Estimates, from a fitted model

Columns: ML-estimated fusion temperature [K]; ML-estimated incompressibility [GPa]
Cu7S6: 1100, 80
AgBr4IOs: 540, 13
Na2S3Si: 980, 28
As2Be3: 1800, 80
Te0.4Se0.6OF2 (Pca21): 430, 17
TaV3: 2100, 180
TmTlGa2NiS6: 1300, 46
Br6Na3Tb (Fm-3m, cubic): 870, 16
Cu9Er26Ru8: 1200, 78
BrCaCl: 1000, 21
Ag2Be3CdTe7Ti: 1100, 41
KNSeSi: 1000, 34
Ba2La: 1000, 13
Ag2CdS4Sn: 1200, 51
AuF2 (P-3m1, trigonal): 650, 41
GeRh3: 1600, 240